Machine-learning estimates, not calculations

## CsCl-type YAg(110) grown on rhombohedral Ga2O3(01-12)
estimated r2SCAN+rVV10 results
remark: this method failed a lab check: work of separation
ideal work of separation: 2.72 J/m^2